These calculated values have been blurred a little, so none is exact

polar orthorhombic HfO2, La on Hf's site next to interstitial H
functional: approximate HSE06
remark: the host may rearrange around La_Hf–H_i(+2)
energy of the +2/+1 transition below the conduction band bottom: 5.58 eV

quartz (SiO2) (space group P3221), germanium in place of one silicon atom paired with interstitial lithium
functional: approximate HSE06
transition level below conduction band (+1/-1): 2.65 eV

Hf0.5Zr0.5O2 in hafnia's polar orthorhombic form, with Hf and Zr in alternate (001) planes, Si on Hf's site next to interstitial O
functional: approximate HSE06
remark: some electrons of Si_Hf–O_i(-4) may be the host's own; Si_Hf–O_i(-4) may not be converged
E_C − ε(-2/-4): 0.71 eV